Estimates, from a fitted model

For each compound: ML-estimated highest phonon frequency [cm^-1]; ML-estimated Young's modulus [GPa]; ML-estimated isotropic shear modulus [GPa]; ML-estimated incompressibility [GPa]
LiPrO2: 550 136 54 109
Ca12Yb14O33: 640 165 63 123
LaBi3(BO3)4: 1300 94 36.2 84
CuAgC2: 1600 85 32.9 75
YbCr4Bi12 (Im-3): 190 54 20.1 52
Sr2AgClO6 (P21/c): 900 55 21.3 72
Cd0.48Zn0.52Se (F-43m): 210 57 21.0 57
CoF12O8S4Sb2 (P21/c): 1300 20.3 8.2 15.1
Sr2MgTeO6: 790 194 80 140
Cs4HgCl6: 230 13.8 5.2 13.1
GaN2 (Pa-3): 1000 412 171 261
Eu2.94Ca0.06OsO7 (Cmcm): 720 165 65 148
YPAu: 290 125 48.6 106
RbEuAs4O12: 990 75 29.2 55
YSiOs2C (Cmcm): 790 234 90 205
NaBi2Rh3O8: 640 138 54 143
SmN2: 1200 201 80 147
CaGd2NiO5: 750 176 73 141
N2Se3 (P212121): 970 22.5 8.7 14.5
Al2TeZn2H2O7: 1800 94 35.4 76
Sr3Er2InCoO9: 690 163 64 135
Mn3Te2Se2O14: 880 74 29.3 59
Cs1.54Mg0.8Ti7.2O16: 920 169 61 132
Zr2.85Hf0.15Si2: 410 220 90 133